Machine-learning estimates, not calculations

Q: What does ML-estimated r²SCAN+rVV10 give for F-43m LiZnN(110) on R-3c Ga2O3(01-12)?
A: The work of separation per unit area is 2.09 J m-2.

Q: What does ML-estimated r²SCAN+rVV10 give for the strontium titanate (100) (Pm$\bar{3}$m)/zinc aluminum selenide (100) (I$\bar{4}$) interface?
A: The work of separation per unit area is 0.4 J m-2.